Q: What does ML-r2SCAN give for CsHO10P3Pr [P-1, No. 2] (remark: 4f levels left out)?
A: The estimated band-gap energy is 6.24 eV.

Task: estimate the ML-r2SCAN result for Sm on top of ZnO (000-1).
Answer: interfacial energy γ -7.10 J m-2

Task: estimate the ML-r2SCAN result for Al2BaCuO9Te2 [Pm, No. 6].
Answer: bulk modulus K 85 GPa

Q: What does ML-r2SCAN give for CdZn4Te5 [P21]?
A: The rigidity modulus is 22.2 GPa.

Q: What does ML-r2SCAN+rVV10 give for the YB6 (111)/Al3Sc (111) interface (remark: this method failed a lab check)?
A: The W_sep is 1.78 J m-2.

Q: What does ML-r2SCAN+rVV10 with HSE06 band edges give for a VTe2 contact to monolayer PtS2 (remark: this method failed a lab check)?
A: The n-SBH is 0.74 eV.

Q: What does ML-r2SCAN give for Au6BaCa2 [Immm, No. 71]?
A: The estimated band-gap energy is 0.00 eV.

Q: What does ML-r2SCAN give for CaLaMgV [Ama2, No. 40]?
A: The rigidity modulus is 15.9 GPa.

Q: What does ML-HSE06 with spin–orbit coupling give for Al0.875Ga0.125As/Al0.1875Ga0.8125P on GaP(001) (remark: this method failed a lab check)?
A: The band offset CBM(Al0.1875Ga0.8125P) − CBM(Al0.875Ga0.125As) is 0.34 eV.

Q: What does ML-r2SCAN+rVV10 give for a-C32La68 (2.411 g/cc) (remark: a learned potential made the glass)?
A: The Young's modulus of elasticity is 48.9 GPa.

Task: estimate the ML-RPBE result for the (100) surface of Ni3Pd6Rh2N4 [P4mm].
Answer: OH adsorption energy (RPBE) 0.32 eV

Q: What does ML-HSE06 give for BaCuFeO5Sc [P4mm, No. 99]?
A: The clamped-ion dielectric permittivity ε(∞) is 4.73.

Task: estimate the ML-r2SCAN+rVV10 result for non-crystalline Zr0.5Ti0.28Si0.22O2 (remark: a learned potential made the glass).
Answer: density 4.34 g/cm³

Task: estimate the ML-r2SCAN+U result for NpRuS6 [Pc, No. 7].
Answer: rigidity modulus 27.6 GPa

Q: What does ML-r2SCAN give for LiMoO8Se2 [C2/m, No. 12]?
A: The estimated band-gap energy is 1.08 eV.

Q: What does ML-r2SCAN+D4 give for the (10-13) surface plane of Nb4PdSe8 [P6_3/mmc, No. 194]?
A: The surface formation energy is 0.69 J m-2.

Task: estimate the ML-r2SCAN+rVV10 result for a Ru (10-11) contact to monolayer PtTe2.
Answer: rigid work of separation 2.10 J m-2

Task: estimate the ML-r2SCAN result for Co5Ge6Mn5Tb2 [P2_1/m, No. 11].
Answer: rigidity modulus 69 GPa

Q: What does ML-r2SCAN give for Hf3Ir4Sb4 [I-42m, No. 121]?
A: The clamped-ion dielectric permittivity ε(∞) is 15.6.

Q: What does ML-r2SCAN+rVV10 give for OSZr [P2_13, No. 198]?
A: The estimated band-gap energy is 2.87 eV.

Q: What does ML-r2SCAN with HSE06 band edges give for Pt2Ga3 on ZnO(000-1) (remark: this method failed a lab check)?
A: The n-SBH is 0.11 eV.

Q: What does ML-HSE06 give for the (100) surface of Tl2Sc(WO4)2·6H2O [P21/c] (from the bulk band edges)?
A: The IP is 6.88 eV.

Task: estimate the ML-r2SCAN+rVV10 with HSE06 band edges result for an AuIn2 (111) contact to monolayer BiOCl (remark: this method failed a lab check).
Answer: n-SBH -0.29 eV

Q: What does ML-optB86b-vdW give for Sb3Se2 [R-3m, No. 166]?
A: The ΔE_f is -0.12 eV atom⁻¹.

Q: What does ML-r2SCAN+rVV10 give for the (1 1 1) surface plane of HI2Rb [I4/mcm, No. 140]?
A: The surface formation energy is 0.19 J m-2.

Task: estimate the ML-r2SCAN result for LaSi2Zr [Cmcm, No. 63].
Answer: Drude plasma frequency 2.87 eV

Task: estimate the ML-HSE06 result for CsClO4 [I41/amd].
Answer: ΔE_f -0.72 eV atom⁻¹

Task: estimate the ML-r2SCAN result for Al4Co6Ir3Zr2 [P3m1, No. 156].
Answer: ΔE_f -0.58 eV atom⁻¹

Q: What does ML-r2SCAN give for a neutral hydrogen monovacancy (VH) in AgBaH6Ir [F-43m, No. 216] (H-rich regime)?
A: The defect formation energy is 1.14 eV.

Task: estimate the ML-r2SCAN result for Li2O4S [Fmm2, No. 42].
Answer: hole effective mass m_p* 6.5 m0

Q: What does ML-r2SCAN give for BeCrLa3S7 [P6_3, No. 173]?
A: The hole effective mass m_p* is 1.21 m0.

Task: estimate the ML-r2SCAN result for CeEr7Mn2Ni32Au14 [Cm].
Answer: ρ(300 K) 34.1 μΩ-cm